Surrogate-model predictions

## theta-Al$_{2}$O$_{3}$, Ge–Ca defect pair ($\mathrm{Ge_{Al}}$–$\mathrm{Ca_{Al}}$)
ML-estimated hybrid DFT (HSE06) results
binding energy (positive if they attract) (Fermi level at mid-gap): 0.63 eV

## ZnO, Ta–Al defect pair ($\mathrm{Ta_{Zn}}$–$\mathrm{Al_{Zn}}$)
ML-estimated hybrid DFT (HSE06) results
remark: shallow levels aren't counted
transition level above valence band (+3/+2): 1.77 eV

## α-quartz SiO2 in P3221, Ba on Si's site next to interstitial O
ML-estimated hybrid DFT (HSE06) results
binding energy (positive if they attract) (Ba_Si(-2) + O_i(0) → Ba_Si–O_i(-2)): 1.24 eV

## ferroelectric orthorhombic HfO$_{2}$, Ta–S defect pair ($\mathrm{Ta_{Hf}}$–$\mathrm{S_{O}}$)
ML-estimated hybrid DFT (HSE06) results
remark: shallow levels aren't counted
transition level above valence band (-4/-5): 5.71 eV

## diamond cubic Si in Fd-3m, Au on Si's site next to interstitial Cl
ML-predicted hybrid DFT (HSE06) results
remark: shallow levels aren't counted
transition level above valence band (+2/+1): 0.01 eV

## GaN, Sr–P defect pair ($\mathrm{Sr_{Ga}}$–$\mathrm{P_{N}}$)
estimated hybrid DFT (HSE06) results
binding energy (positive if they attract) (P_N(0) + Sr_Ga(-1) → P_N–Sr_Ga(-1)): -0.47 eV

## bixbyite In2O3 in Ia-3, vacancy of In next to a vacancy of In
ML-predicted hybrid DFT (HSE06) results
remark: shallow levels aren't counted
transition level above valence band (-1/-3): 2.29 eV

## wurtzite AlN in P63mc, interstitial Cr next to interstitial Fe
ML-predicted hybrid DFT (HSE06) results
binding energy (positive if they attract) (Cr_i(0) + Fe_i(0) → Cr_i–Fe_i(0)): 0.84 eV

## SiC in F-43m, Mo migration by the interstitial mechanism, 3C, charge +2
estimated DFT (r2SCAN) results
migration barrier: 2.41 eV

## GaAs, Ni–Sb defect pair ($\mathrm{Ni_{i}}$–$\mathrm{Sb_{Ga}}$)
surrogate hybrid DFT (HSE06) results
binding energy (positive if they attract) (Fermi level at mid-gap): 0.03 eV

## Si$_{2}$N$_{2}$O in Cmc2$_{1}$, No. 36, vacancy–Be defect pair ($\mathrm{V_{N}}$–$\mathrm{Be_{Si}}$)
ML-hybrid DFT (HSE06) results
binding energy (positive if they attract) (Be_Si(-2) + v_N(-1) → Be_Si–v_N(-3)): -1.26 eV

## monoclinic ZrO2 in P21/c, K on Zr's site next to P on O's site
ML-predicted hybrid DFT (HSE06) results
binding energy (positive if they attract) (between neutral defects): 6.07 eV

## ZnSe, interstitial Ru diffusion, triply positive
ML-predicted DFT (r2SCAN) results
migration barrier: 1.07 eV

## beta-Si$_{3}$N$_{4}$ in P6$_{3}$/m, No. 176, Ta–C defect pair ($\mathrm{Ta_{Si}}$–$\mathrm{C_{Si}}$)
surrogate hybrid DFT (HSE06) results
remark: shallow levels aren't counted
transition level above valence band (-2/-3): 4.78 eV

## diamond-cubic Ge in Fd-3m, interstitial C next to interstitial Li
estimated hybrid DFT (HSE06) results
binding energy (positive if they attract) (Fermi level at mid-gap): 0.66 eV

## C in Fd-3m, Ge on C's site next to interstitial N
ML-predicted hybrid DFT (HSE06) results
remark: shallow levels aren't counted
transition level below conduction band (+1/0): 3.55 eV